Ni₂Si(P₂O₇)₂ in C2/c, No. 15, P–Ni antisite pair, charge: 0
functional: ML-r2SCAN
energy to exchange two nearby atoms: 4.93 eV

Mo(110) on HfSi2(101) (C49 structure)
functional: ML-r2SCAN+rVV10
remark: this method failed a lab check
work of separation: 4.12 J/m²

Pd/O-terminated diamond(001) metal-semiconductor junction
functional: ML-r2SCAN
interface energy: 0.22 J/m²

Sc₆Mn₅Rh in Immm, No. 71
functional: ML-r2SCAN
plasma frequency: 3.19 eV

interface of β-(In₀.₁₂₅Ga₀.₈₇₅)₂O₃ with β-(Al₀.₇₅In₀.₂₅)₂O₃ (substrate: β-In₀.₂₅Ga₁.₇₅O₃(010))
functional: an ML model of a dielectric-dependent hybrid with spin–orbit coupling
remark: this method failed a lab check
hole barrier from the first layer into the second: 0.19 eV

amorphous Te₀.₄₉As₀.₄₃Si₀.₀₈
functional: an ML model of a learned potential
density: 5.04 g/cm³

AgP2 in P43212, Te on P's site
functional: ML-r2SCAN with HSE06 band edges
remark: further charges may be stable
transition level above valence band (+1/0): 1.28 eV

TiNbGa in P6₃/mmc, No. 194, (0001)-oriented surface
functional: ML-r2SCAN
surface energy: 2.30 J/m2

GeS monolayer/Ag(100)
functional: ML-r2SCAN+rVV10
unrelaxed work of separation: 0.82 J/m²

Li₃UF₆ in C2/m, No. 12, 300 K
functional: ML-r2SCAN+U
isotopically pure lattice thermal conductivity: 2.29 W/(m K)

SrN in C2/m, No. 12
functional: ML-HSE06
electronic permittivity: 6.41

La₃CuSiS₇ in P6₃, No. 173, N_S, defect formation energy minimized over growth conditions
functional: ML-r2SCAN with HSE06 band edges
remark: further charges may be stable
formation energy with Fermi level in mid gap: 2.12 eV

V₃Pd₂Pt₃ in P6̄, No. 174
functional: ML-r2SCAN
shear modulus: 93 GPa

interface of InGaAs (68.75% In) with CdMgTe (68.75% Cd) (substrate: GaSb(001))
functional: ML-HSE06 with spin–orbit coupling
remark: this method failed a lab check
hole barrier from the first layer into the second: 0.19 eV

Na5AgP2 in Pmn21, interstitial Na, in the growth that favours it most
functional: ML-r2SCAN with HSE06 band edges
remark: further charges may be stable
formation energy with Fermi level in mid gap: 0.56 eV

LaGe4N4 in I4/m
functional: ML-r2SCAN
resistivity at 300 K: 45.9 μΩ cm